Machine-learning estimates, not calculations

{"compound": "tetragonal Zr₂Ni(110)/hexagonal ScB₂(101̄1) junction", "method": "ML-r2SCAN+rVV10", "interfacial work of separation [J/m2]": 3.59}
{"compound": "monoclinic Nb₂Se₃(101̄)/cubic Ge(111) junction", "method": "ML-r2SCAN+rVV10", "remark": "this method failed a lab check: work of separation", "interfacial work of separation [J/m2]": 0.89}